Estimated by a model fitted to DFT

compound & symmetry & case & method & result \\
\hline
hexagonal GaN & - & complex of one Ga atom in place of a host N atom and a single Cl atom replacing N at nearest-neighbour separation & surrogate HSE06 & stabilization energy of the pair in Cl_N(+2) + Ga_N(+1) → Cl_N–Ga_N(+3) -0.56 eV \\
baddeleyite-type HfO2 & - & fluorine atom occupying an oxygen site next to an extra, interstitial manganese atom & ML-estimated HSE06 & binding energy (positive if they attract) (between neutral defects) 1.62 eV \\
monoclinic ZrO2 & P21/c & O monovacancy directly beside substitutional Li on the Zr site & ML-HSE06 & binding energy of the pair in charge state -1 2.27 eV \\
4H-SiC & P63mc & substitutional Ta on the C site and one C atom in an interstitial position side by side & ML-HSE06 & binding energy (positive if they attract) (between neutral defects) 2.09 eV \\